formula & space group & system & method & remark & result \\
\hline
film of rhombohedral NaRhO$_2$(0001) on cubic InP(110), lattice match 2 & - & - & ML-r2SCAN+rVV10 with HSE06 band edges & - & valence offset (film less substrate) 0.4 eV \\
WMoSe2S2 & P-6m2 & V on W's site, in the growth that favours it most & ML-r2SCAN+rVV10 with HSE06 band edges & further charges may be stable & formation energy with Fermi level in mid gap 0.0 eV \\